Sm8O9S3 (space group P2_1/m), (001)-oriented surface by ML-DFT-r2SCAN (remark: 4f levels left out) → ionisation energy 5.9 eV